Machine-learning estimates, not calculations

tetragonal Mn2Au(001)/chalcopyrite CaGeN2(110) stack; surrogate r2SCAN+rVV10 (remark: this method failed a lab check: work of separation); separation work 2.25 J m⁻²
fcc Rh(110)/hexagonal BaAg5(11-21) stack; surrogate r2SCAN+rVV10; separation work 2.89 J m⁻²
cubic DyH2(111)/hexagonal MoTe2(0001) stack; surrogate r2SCAN+rVV10 (remark: this method failed a lab check: work of separation); separation work 0.97 J m⁻²
orthorhombic AuSn4(010)/bcc W(110) stack; surrogate r2SCAN+rVV10; separation work 2.79 J m⁻²
Rh(111)–C-terminated W2C(110) (ζ-Fe2N structure) interface; surrogate r2SCAN+rVV10 (remark: this method has passed no lab check, and failed one on pairs that react); ideal work of separation (W_sep) 4.03 J m⁻²
cubic Ir(100)/tetragonal CuGaTe2(103) stack; surrogate r2SCAN+rVV10 (remark: this method failed a lab check: work of separation); separation work 2.95 J m⁻²
I41md TaAs(001) on Amm2 SrNb6O16(010); surrogate r2SCAN+rVV10 (remark: this method failed a lab check: work of separation); separation work 2.9 J m⁻²
P6/mmm TaB2(10-11) on Cmcm TlI(010); surrogate r2SCAN+rVV10 (remark: this method failed a lab check: work of separation); separation work 0.53 J m⁻²
D0a TaNi3(001)/tetragonal Sr4P2O(101) stack; surrogate r2SCAN+rVV10 (remark: this method failed a lab check: work of separation); separation work 2.05 J m⁻²
fcc Rh(110)/orthorhombic Ca3AsN(100) stack; surrogate r2SCAN+rVV10 (remark: this method failed a lab check: work of separation); separation work 2.55 J m⁻²
1T-PtTe2(0001)/kagome CoSn(0001) stack; surrogate r2SCAN+rVV10; separation work 1.47 J m⁻²
bcc Nb(110)/orthorhombic Pd7Se4(010) stack; surrogate r2SCAN+rVV10; separation work 3.77 J m⁻²
tetragonal Zr2Ni(211)/cubic HfN(100) stack; surrogate r2SCAN+rVV10; separation work 2.8 J m⁻²
Pu2C3-type Y2C3(110)/tetragonal KInTe2(110) stack; surrogate r2SCAN+rVV10 (remark: this method failed a lab check: work of separation); separation work 1.79 J m⁻²
fcc Rh(110)/hexagonal Li3As(10-10) stack; surrogate r2SCAN+rVV10 (remark: this method failed a lab check: work of separation); separation work 2.16 J m⁻²
Fm-3m NbN(100) on P63/mmc Er(10-10); surrogate r2SCAN+rVV10; separation work 2.88 J m⁻²
Fm-3m Rb2S(110) on P-4m2 InGaSb2(100) [zincblende (110)]; surrogate r2SCAN+rVV10; separation work 0.55 J m⁻²
Ca(111)–TaN(11−20) (ε-TaN structure) interface; surrogate r2SCAN+rVV10 (remark: this method has passed no lab check, and failed one on pairs that react); ideal work of separation (W_sep) 2.22 J m⁻²
rock-salt ErAs(100)/hexagonal PtSn(10-11) stack; surrogate r2SCAN+rVV10; separation work 1.8 J m⁻²
hexagonal MgB2(10-10)/cubic FeCo(110) stack; surrogate r2SCAN+rVV10; separation work 4.61 J m⁻²
orthorhombic V6Si5(110)/tetragonal W2B(101) stack; surrogate r2SCAN+rVV10; separation work 5.08 J m⁻²
orthorhombic Si2N2O(100)/CdSb-type ZnAs(001) stack; surrogate r2SCAN+rVV10; separation work 1.66 J m⁻²
Zr(0001)–Y2Si2O7(110) (thortveitite structure) interface; surrogate r2SCAN+rVV10 (remark: this method failed a lab check: a work of adhesion's change between two substrates); ideal work of separation (W_sep) 1.68 J m⁻²
cubic BaMoO3(100)/monoclinic MoO2(010) stack; surrogate r2SCAN+rVV10; separation work 1.85 J m⁻²
fcc Th(100)/cubic Nb3Ge(100) stack; surrogate r2SCAN+rVV10; separation work 3.2 J m⁻²
I41/amd ThCl4(101) on I-42m Cu2HgSiTe4(110); surrogate r2SCAN+rVV10; separation work 0.34 J m⁻²
cubic CsCl(110)/tetragonal Bi2O2Se(103) stack; surrogate r2SCAN+rVV10; separation work 0.43 J m⁻²
fcc Cu(100)/triclinic Te3SeO8(001) stack; surrogate r2SCAN+rVV10 (remark: this method failed a lab check: work of separation); separation work 0.66 J m⁻²
P-62m TaN(10-10) on Fd-3m Si(111); surrogate r2SCAN+rVV10 (remark: this method failed a lab check: work of separation); separation work 3.18 J m⁻²
monoclinic BiO2(100)/orthorhombic InGaN2(010) [wurtzite (10-10)] stack; surrogate r2SCAN+rVV10; separation work 1.28 J m⁻²
rhombohedral LiPb(10-11)/fcc Rh(111) stack; surrogate r2SCAN+rVV10; separation work 2.58 J m⁻²
La(001)–Ta-terminated Ta2N(10−11) (ε-Fe2N structure) interface; surrogate r2SCAN+rVV10 (remark: this method has passed no lab check, and failed one on pairs that react); ideal work of separation (W_sep) 3.22 J m⁻²